Output of a DFT surrogate for known or invented materials (not first-principles results):

FrNiInF6 (space group Imma) / ML-r2SCAN+U / phonon contribution to the Helmholtz free energy (T = 100 K): 40 meV atom⁻¹
ZrH₂S (space group R3m, #160) / ML-r2SCAN+rVV10 / phonon contribution to the Helmholtz free energy (T = 100 K): 124 meV atom⁻¹
Sr₃CdBi₈Ru₃O₂₅ (space group P1, #1) / ML-DFT-r2SCAN / phonon contribution to the Helmholtz free energy (T = 100 K): 50 meV atom⁻¹
Sm₃CuSiS₇ (space group P6₃, #173) / ML-DFT-r2SCAN / phonon contribution to the Helmholtz free energy (T = 100 K): 37 meV atom⁻¹
Sr₂CrRuO₆ (space group Pnma, #62) / ML-r2SCAN+U / phonon contribution to the Helmholtz free energy (T = 100 K): 59 meV atom⁻¹
Mg₃MnTe₄ (space group P4̄m2, #115) / ML-r2SCAN+rVV10 / phonon contribution to the Helmholtz free energy (T = 100 K): 21 meV atom⁻¹
KTl2VCl6 (space group R-3) / ML-r2SCAN+U / phonon contribution to the Helmholtz free energy (T = 100 K): 14 meV atom⁻¹
Cs₇Mn₁₈As₃O₃₇ (space group Immm, #71) / ML-r2SCAN+U / phonon contribution to the Helmholtz free energy (T = 100 K): 60 meV atom⁻¹
Sr₂Al₃InS₈ (space group P2₁/c, #14) / ML-DFT-r2SCAN / phonon contribution to the Helmholtz free energy (T = 100 K): 39 meV atom⁻¹
Ca₅Te₄Se (space group Immm, #71) / ML-r2SCAN+rVV10 / phonon contribution to the Helmholtz free energy (T = 100 K): 18 meV atom⁻¹
Na₃AuS₂ (space group P4₂/mnm, #136) / ML-DFT-r2SCAN / phonon contribution to the Helmholtz free energy (T = 100 K): 25 meV atom⁻¹
Na₃Ho₃In₆P₁₂O₄₆ (space group C2/c, #15) / ML-DFT-r2SCAN / phonon contribution to the Helmholtz free energy (T = 100 K): 86 meV atom⁻¹
BaGaB₄O₈(OH)·H₂O (space group P1̄, #2) / ML-DFT-r2SCAN / phonon contribution to the Helmholtz free energy (T = 100 K): 139 meV atom⁻¹
Ti2O(NbO4)2 (space group Cmce) / ML-DFT-r2SCAN / phonon contribution to the Helmholtz free energy (T = 100 K): 70 meV atom⁻¹
RbBrF₆ (space group R3̄, #148) / ML-DFT-r2SCAN / phonon contribution to the Helmholtz free energy (T = 100 K): 36 meV atom⁻¹
Fe-langasite Sr₃Fe₃SbSi₂O₁₄ / ML-r2SCAN+U / phonon contribution to the Helmholtz free energy (T = 100 K): 70 meV atom⁻¹
Li₂MgGeO₄ (space group P2₁/c, #14) / ML-DFT-r2SCAN / phonon contribution to the Helmholtz free energy (T = 100 K): 77 meV atom⁻¹
K2SrTa2In2HgO11 (space group P-1) / ML-DFT-r2SCAN / phonon contribution to the Helmholtz free energy (T = 100 K): 53 meV atom⁻¹
ZnTa2O6 (space group Pbcn) / ML-DFT-r2SCAN / phonon contribution to the Helmholtz free energy (T = 100 K): 65 meV atom⁻¹
CaMoO₄ (space group Pbcn, #60) / ML-r2SCAN+U / phonon contribution to the Helmholtz free energy (T = 100 K): 67 meV atom⁻¹
Cs₆InGaSb₄ (space group P2₁/m, #11) / ML-r2SCAN+rVV10 / phonon contribution to the Helmholtz free energy (T = 100 K): -1 meV atom⁻¹
MgSiIr₄O₁₂ (space group Pmmn, #59) / ML-r2SCAN+U / phonon contribution to the Helmholtz free energy (T = 100 K): 79 meV atom⁻¹
Sc₂GeS (space group R3̄m, #166) / ML-DFT-r2SCAN / phonon contribution to the Helmholtz free energy (T = 100 K): 35 meV atom⁻¹
Ba₈Sr₇CaAs₈Se₄ (space group C2/c, #15) / ML-r2SCAN+rVV10 / phonon contribution to the Helmholtz free energy (T = 100 K): 11 meV atom⁻¹